A fitted model's guesses for real and hypothetical materials (not simulated directly).

| formula | space group | theory | mean imaginary dielectric constant ε₂ due to interband transitions at wavelengths of 800 to 2500 nm |
|---|---|---|---|
| Eu₆Ta₁₂B₄Te₁₅Pt₂₉ | Cmmm | ML-r2SCAN+rVV10 | 17 |